ML-r2SCAN meta-GGA predicts that cubic Ag$_6$GdO$_8$Cl (Fm$\bar{3}$m) has a phonon-limited resistivity at 300 K of 54 μΩ cm. ML-r2SCAN meta-GGA predicts that melt-quenched amorphous 35.1Ta$_2$O$_5$·64.9ZnO (remark: a learned potential made the glass) has a static dielectric constant of 17.1. ML-r²SCAN+rVV10 with HSE06 band edges gives the tetragonal Ba$_2$ZrO$_4$(001)/rhombohedral MgB$_9$N(0001) heterointerface a valence offset (film less substrate) of -2.26 eV. ML-r2SCAN meta-GGA predicts that NaMg2AlSe4 (Pmn21) has a formation energy of -1.34 eV/atom.